# ML estimates for known or invented materials (not calculations)

When a-Al0.78Sc0.12La0.1O1.5 is calculated with ML-r²SCAN+rVV10 (remark: a learned potential made the glass), the Young's modulus is 134 GPa. When amorphous Ti92Zn8 oxide is calculated with ML-r²SCAN+rVV10 (remark: a learned potential made the glass), the Young's modulus is 122 GPa. We ran ML-r²SCAN+rVV10 on amorphous HfO2-doped CaO (20 mol% HfO2) (remark: a learned potential made the glass) and found that its Young's modulus is 80 GPa. When amorphous Ge34Si21Se45 is calculated with ML-r²SCAN+rVV10 (remark: a learned potential made the glass), the Young's modulus is 34.4 GPa. When a-Sn67Te25In5Hf3 is calculated with ML-r²SCAN+rVV10 (remark: a learned potential made the glass), the Young's modulus is 38.8 GPa. When amorphous Al29Se71 is calculated with ML-r²SCAN+rVV10 (remark: a learned potential made the glass), the Young's modulus is 24.1 GPa. We ran ML-r²SCAN+rVV10 on amorphous Ge89Ni11 oxide (remark: a learned potential made the glass) and found that its Young's modulus is 45.1 GPa. We ran ML-r²SCAN+rVV10 on a-SiO2-La2O3-ZrO2-B2O3 (22.6 mol% ZrO2, 22 mol% La2O3 and 3.8 mol% B2O3, balance SiO2) (remark: a learned potential made the glass) and found that its Young's modulus is 81 GPa.